Estimates for ideal, clean interfaces

Formula	Method	Remark	Work of separation [J/m2]
cubic BN (110)/AgGaTe2 (110)	surrogate r2SCAN+rVV10	-	0.29
La10Si8O3 (10-10)/Ta2AlC (0001)	surrogate r2SCAN+rVV10	-	3.24
Ba2SnO4 (001)/BaZnF4 (010)	surrogate r2SCAN+rVV10	-	0.68
Ti5Si3 (10-10)/Cu (110)	surrogate r2SCAN+rVV10	-	3.74
LaH2 (111)/TaSe3 (10-2)	surrogate r2SCAN+rVV10	-	1.72
Os (0001) coating on Pd2Si (0001)	surrogate r2SCAN+rVV10	this method has passed no lab check, and failed one on pairs that react	3.83
TaGe2 (10-10)/CuInS2 (101)	surrogate r2SCAN+rVV10	this method failed a lab check: work of separation	1.56
Pd (110)/CuGaO2 (01-12)	surrogate r2SCAN+rVV10	this method failed a lab check: work of separation	1.65
TiSb2 (110)/Bi2Te2Se (0001)	surrogate r2SCAN+rVV10	this method failed a lab check: work of separation	0.49
YGe3 (010)/Ho2O2Se (0001)	surrogate r2SCAN+rVV10	this method failed a lab check: work of separation	1.65
AgCd2GaS4 (100)/SnO2 (100)	surrogate r2SCAN+rVV10	-	0.98
Co2B (101)/LaTe (100)	surrogate r2SCAN+rVV10	-	2.23
CaSnF6 (01-12)/MgTiO3 (0001)	surrogate r2SCAN+rVV10	-	0.58
TaIr3 (111)/OsAs2 (010)	surrogate r2SCAN+rVV10	this method failed a lab check: work of separation	3.25
Tb (0001)/KYS2 (10-14)	surrogate r2SCAN+rVV10	this method failed a lab check: work of separation	0.96
FeSn (0001)/Pt6Si5 (001)	surrogate r2SCAN+rVV10	-	3.13